Formula; Functional; Remark; Interfacial work of separation [J m⁻²]
Hf2S(0001) [P63/mmc]/WC(10-11) [P-6m2] junction; ML-r2SCAN+rVV10; this method failed a lab check; 4.7
Mg2NF(101) [I41/amd]/KO(010) [Cmce] junction, coincidence cell 2; ML-r2SCAN+rVV10; this method failed a lab check; 0.6
CrB4(001) [Pnnm]/ZrSiO4(110) [I41/amd] junction; ML-r2SCAN+rVV10; this method failed a lab check; 1.5
Bi2O3(010) [P21/c]/CdTe(110) [F-43m] junction; ML-r2SCAN+rVV10; this method failed a lab check; 0.4
LuPd(111) [Pm-3m]/Sr2Ta2O7(010) [Cmcm] junction; ML-r2SCAN+rVV10; this method failed a lab check; 1.7
MgI2(0001) [P-3m1]/Sr2SnS4(100) [Ama2] junction; ML-r2SCAN+rVV10; this method failed a lab check; 0.2
P63mc ZnO(10-10) on R-3m PtCoO2(01-12), fit 4; ML-r2SCAN+rVV10; this method failed a lab check; 1.5
Fm-3m BaS(100) on Fm-3m CeO2(111); ML-r2SCAN+rVV10; this method failed a lab check; 0.6